Properties predicted by machine learning for real and hypothetical materials (not simulated directly).

formula, symmetry, system, functional, remark, result
Li5YS4, P2/m, -, ML-HSE06, -, high-frequency relative permittivity 4.26
"indium zinc tin tungsten oxide glass (Zn/(In+Zn+Sn+W) = 0.13, Sn/(In+Zn+Sn+W) = 0.11, W/(In+Zn+Sn+W) = 0.1)", -, -, ML-r2SCAN+rVV10, a learned potential made the glass, mass density 6.82 g/cm³
triclinic potassium chromium tungsten nitride K₂CrWN₄, "P1, #1", -, ML-r2SCAN, -, bulk modulus K 61 GPa
tetragonal magnesium tin selenide MgSnSe, "P4/nmm, #129", -, ML-r2SCAN+rVV10, -, estimated VBM–CBM gap 0.00 eV
rhombohedral Ca₃NaTeO₆Cl(10-11) surface, "R3, #146", -, ML-r2SCAN, -, valence band maximum below the vacuum level 5.14 eV
2L-FeOI, -, -, ML-r2SCAN+rVV10, this method failed a lab check, work of adhesion (Wad) 0.258 J/m²
monoclinic ordered Cd₀.₅Zn₀.₅SiP₂, "C2/c, #15", substitutional Tb on the Cd site (Tb_Cd), ML-r2SCAN with HSE06 band edges, further charges may be stable; 4f levels left out, donor level (+1/0) above Ev 1.82 eV
orthorhombic potassium hafnium sulfide KHf₂S₄(121) surface, "Pmmn, #59", -, ML-r2SCAN, -, work function Φ 3.59 eV
Ni₃Si on top of GaP(110), -, -, ML-r2SCAN with HSE06 band edges, this method failed a lab check, Schottky barrier height for electrons 1.19 eV
rhombohedral Re-Pt compound RePt₃, "R-3m, #166", -, ML-r2SCAN+rVV10, -, shear modulus G 102 GPa
amorphous Sb49Ta36Mg15 oxide, -, -, ML-r2SCAN, a learned potential made the glass, energy of formation -2.35 eV per atom
tetragonal SnGeO₃, "P4₂/nmc, #137", -, ML-HSE06, -, estimated VBM–CBM gap 2.43 eV